Estimated by a model fitted to DFT

Calculations on the O-P pair (O_i–P_Hf) in monoclinic hafnium oxide with estimated HSE06 (remark: shallow levels aren't counted) yield a charge-state transition level (-1/-3) referenced to the VBM of 4.48 eV.